Estimates, from a fitted model

Columns: ML-estimated total thermal conductivity [W/(m K)]; ML-estimated volume per atom [Å^3]; ML-estimated Debye temperature θ_D [K]; ML-estimated melting temperature [K]
NaNdO₆Ti₂: 1.95, 11.69, 560, 1910
Cl₂O₁₃SrYb₆: 1.77, 14.07, 320, 1681
Fe₃KTe₃: 1.35, 24.8, 160, 1044
Cs3NaPN3O9: 0.86, 17.74, 210, 655
Ba5In2Sb6: 0.84, 36.9, 180, 1311
IrO₅Y₂: 4.34, 12.86, 400, 2069
Ca₂.₈₅Cd₀.₁₅WO₆: 2.32, 12.86, 450, 2282
ZnSnP₁.₄As₀.₆: 3.67, 23.3, 330, 1124